1. AlF3 in R-3c: ML-DFT (r2SCAN) (remark: without LO-TO splitting) ω_max(Γ) 680 cm⁻¹
2. As in R-3m, dilute solid solution of yttrium: ML-r2SCAN+rVV10 solution energy E_sol (elemental solute reference) -1.21 eV
3. single-layer MoSe2/TiTe2: ML-r2SCAN+rVV10 work of separation without relaxation 0.28 J m⁻²
4. Pt5RuZn in P4/mmm: ML-PBEsol+SOC ρ(300 K) 31.1 micro-ohm cm